Surrogate-model predictions

According to ML-predicted r²SCAN+rVV10, P-3m1 La2O2S(0001) on Fm-3m K2SnCl6(110) has an ideal work of separation of 0.22 J/m².

At the ML-predicted r²SCAN+rVV10 level, a film of Imma BaAg₂(011) on Fm3̄m Th(111) shows an ideal work of separation of 1.39 J/m².

At the ML-predicted r²SCAN+rVV10 level, a film of R3̄m KLaO₂(101̄4) on Pnma BaCl₂(001) shows an ideal work of separation of 0.64 J/m².

At the ML-predicted r²SCAN+rVV10 level, a film of Im3̄m Nb(100) on P4₂/mnm RuO₂(101) shows an ideal work of separation of 4.72 J/m².